Formula; Functional; Remark; φ_Bn [eV]
Ag(110)/1L WSSe (S side down) contact; ML-r²SCAN+rVV10 with HSE06 band edges; this method failed a lab check; 0.29
Co(101̄0)/1L arsenene contact; ML-r²SCAN+rVV10 with HSE06 band edges; this method failed a lab check; 0.82
Ti₂CCl₂/1L Sb₂Te₃ contact; ML-r²SCAN+rVV10 with HSE06 band edges; this method failed a lab check; 0.23
Rh(110)/1L GeS contact; ML-r²SCAN+rVV10 with HSE06 band edges; this method failed a lab check; 0.98
Tl(0001)/1L SnS contact; ML-r²SCAN+rVV10 with HSE06 band edges; this method failed a lab check; 0.63
ZrSiTe/1L WSSe (S side down) contact; ML-r²SCAN+rVV10 with HSE06 band edges; this method failed a lab check; 0.94
WSi₂(110)/1L α-In₂Se₃ (tetrahedral In down) contact; ML-r²SCAN+rVV10 with HSE06 band edges; this method failed a lab check; 0.15
VSe₂/1L ZrS₂ contact; ML-r²SCAN+rVV10 with HSE06 band edges; this method failed a lab check; 0.34
Td-WTe₂/1L SnS₂ contact; ML-r²SCAN+rVV10 with HSE06 band edges; this method failed a lab check; 0.26
1T-TaS₂/1L PdSe₂ contact; ML-r²SCAN+rVV10 with HSE06 band edges; this method failed a lab check; 1.43
monolayer ZrNCl on Ti(10-11); ML-r²SCAN+rVV10 with HSE06 band edges; this method failed a lab check; -0.27
monolayer MoSi2N4 on ZrN(100); ML-r²SCAN+rVV10 with HSE06 band edges; this method failed a lab check; -0.14
Tl(0001)/1L MoTe₂ contact; ML-r²SCAN+rVV10 with HSE06 band edges; this method failed a lab check; 0.35
HfTe₂/1L InSe contact; ML-r²SCAN+rVV10 with HSE06 band edges; this method failed a lab check; 0.81
monolayer BiOBr on AuAl2(111); ML-r²SCAN+rVV10 with HSE06 band edges; this method failed a lab check; -0.49
monolayer ZrSe2 on Ni(100); ML-r²SCAN+rVV10 with HSE06 band edges; this method failed a lab check; 0.32
Pd(110)/1L MoSe₂ contact; ML-r²SCAN+rVV10 with HSE06 band edges; this method failed a lab check; 0.97
Au(111)/1L antimonene contact; ML-r²SCAN+rVV10 with HSE06 band edges; this method failed a lab check; 0.76
TiSe₂/1L HfS₂ contact; ML-r²SCAN+rVV10 with HSE06 band edges; this method failed a lab check; 0.58
ZrSiSe/1L MoSSe (S side down) contact; ML-r²SCAN+rVV10 with HSE06 band edges; this method failed a lab check; 0.64
monolayer phosphorene on Cu3Au(111); ML-r²SCAN+rVV10 with HSE06 band edges; this method failed a lab check; 0.45
NiAl(110)/1L MoSi₂N₄ contact; ML-r²SCAN+rVV10 with HSE06 band edges; this method failed a lab check; 1.02
TaC(100)/1L TiS₃ contact; ML-r²SCAN+rVV10 with HSE06 band edges; this method failed a lab check; 0.10
monolayer HfSe2 on Mg(10-10); ML-r²SCAN+rVV10 with HSE06 band edges; this method failed a lab check; 0.16